ML-r²SCAN+rVV10 with HSE06 band edges gives I-42d AgGaTe2(103) on Pm-3m BaZrO3(110) a VBO (AgGaTe2 relative to BaZrO3) of 2.81 eV.

ML-r²SCAN+rVV10 with HSE06 band edges predicts that the cubic CdS(110)/monoclinic Ga4GeO8(001) heterojunction has a VBO (CdS relative to Ga4GeO8) of 1.75 eV.

ML-r²SCAN+rVV10 with HSE06 band edges gives the trigonal Pr2O2Se(0001)/cubic ZnSe(110) heterojunction (remark: 4f levels left out) a VBO (Pr2O2Se relative to ZnSe) of 0.10 eV.

ML-r²SCAN+rVV10 with HSE06 band edges gives I4/mmm Pr2O2Te(102) on F-43m GaAs(110) (remark: 4f levels left out) a VBO (Pr2O2Te relative to GaAs) of 0.34 eV.

ML-r²SCAN+rVV10 with HSE06 band edges gives Pnnm CaCl2(100) on P63/m PrBr3(11-20) (remark: 4f levels left out) a VBO (CaCl2 relative to PrBr3) of -0.72 eV.

ML-r²SCAN+rVV10 with HSE06 band edges predicts that the cubic LiF(100)/tetragonal Cu2CdSnTe4(001) heterojunction has a VBO (LiF relative to Cu2CdSnTe4) of -4.98 eV.

ML-r²SCAN+rVV10 with HSE06 band edges predicts that P-3m1 BaMg2P2(0001) on I-42m Cu2WS4(001) has a VBO (BaMg2P2 relative to Cu2WS4) of 1.71 eV.

ML-r²SCAN+rVV10 with HSE06 band edges predicts that the cubic ThO2(110)/cubic GaSb(110) heterojunction has a VBO (ThO2 relative to GaSb) of -3.53 eV.

ML-r²SCAN+rVV10 with HSE06 band edges gives the tetragonal AgInTe2(001)/orthorhombic KAuO2(011) heterojunction a VBO (AgInTe2 relative to KAuO2) of 1.55 eV.

ML-r²SCAN+rVV10 with HSE06 band edges predicts that the rhombohedral MgCN2(01-12)/hexagonal AlN(10-10) heterojunction, lattice match 2 has a VBO (MgCN2 relative to AlN) of -0.25 eV.

ML-r²SCAN+rVV10 with HSE06 band edges predicts that the monoclinic Ta2O5(100)/rhombohedral MgTiO3(0001) heterojunction, lattice match 4 has a VBO (Ta2O5 relative to MgTiO3) of -0.48 eV.

ML-r²SCAN+rVV10 with HSE06 band edges predicts that the trigonal SrZn2As2(0001)/orthorhombic Cu2CdGeS4(110) heterojunction has a VBO (SrZn2As2 relative to Cu2CdGeS4) of 0.83 eV.

ML-r²SCAN+rVV10 with HSE06 band edges predicts that the trigonal SiO2(10-10)/tetragonal La2O2Te(103) heterojunction, lattice match 2 has a VBO (SiO2 relative to La2O2Te) of -3.98 eV.

ML-r²SCAN+rVV10 with HSE06 band edges gives the cubic Ba2MgWO6(111)/tetragonal BaMoO4(001) heterojunction a VBO (Ba2MgWO6 relative to BaMoO4) of 1.86 eV.

ML-r²SCAN+rVV10 with HSE06 band edges predicts that the cubic CdF2(110)/hexagonal CdS(10-10) heterojunction has a VBO (CdF2 relative to CdS) of -2.97 eV.

ML-r²SCAN+rVV10 with HSE06 band edges predicts that P2/c InNbO4(010) on I4/mcm Ba3SiO5(001) has a VBO (InNbO4 relative to Ba3SiO5) of -2.37 eV.